Properties predicted by machine learning for possibly hypothetical materials.

ML-r2SCAN+rVV10 run on Cu2MnTe3 (space group P2_1/m), (10-1) face finished: E_surf = 0.23 J/m²
ML-HSE06 run on NaLa(CO3)2 (space group R-3m) finished: predicted band gap = 6.01 eV
ML-r2SCAN run on Pt3Mg (space group Imm2) finished: predicted band gap = 0.00 eV
ML-r2SCAN and r2SCAN+rVV10 run on Li2PtSe3 (space group R3) finished: static relative permittivity = 17.8
ML-r2SCAN run on Pb4Ag2O7 (space group C2/m) finished: formation energy from the elements = -0.82 eV per atom
ML-r2SCAN with HSE06 band edges run on AlGaN2(10-10) with a ReSi overlayer (remark: this method failed a lab check) finished: electron injection barrier = 1.43 eV
ML-r2SCAN with HSE06 band edges run on Ba2Nb2O7 (space group Cmc21), La on Ba's site, in the growth that favours it most (remark: further charges may be stable) finished: midgap formation energy = -1.60 eV
ML-r2SCAN run on amorphous SiO2/HfO2 with an oxide layer of Ge (remark: a learned potential made the glass; this method failed a lab check; the HfO2 is largely crystalline) finished: ΔV_T = -0.060 V
ML-r2SCAN run on Cu5In2S7 (space group R3m) finished: K_0 = 80 GPa
an ML model of a dielectric-dependent hybrid + SOC run on β-(AlxGa1−x)2O3 (x = 0.625)–β-Ga2O3 heterointerface, strained to β-Al1.25Ga0.75O3 (001) (remark: this method failed a lab check) finished: valence-band offset (β-Al1.25Ga0.75O3 minus β-Ga2O3) = -0.20 eV
ML-r2SCAN+rVV10 run on C11H10O4 (space group P-1) finished: hole mass = 7.1 m_0
ML-r2SCAN run on Y3NbZn8 (space group P-31m) finished: predicted band gap = 0.00 eV
ML-HSE06 + SOC run on InAs–InxGa1−xSb (x = 0.25) heterointerface, strained to In0.125Al0.875Sb (001) (remark: this method failed a lab check) finished: valence-band offset (InAs minus In0.25Ga0.75Sb) = -0.50 eV
ML-r2SCAN run on Mn5Fe2 (space group C2/c), (001) face finished: E_surf = 1.97 J/m²
ML-r2SCAN run on Be2CON2 (space group P63cm) finished: static relative permittivity = 7.3
ML-r2SCAN run on IrW in contact with HfSiO4, interfacial oxygen 4.5 nm⁻² (remark: a learned potential made the glass) finished: work of separation with slabs frozen at the interface geometry = 1.49 J/m²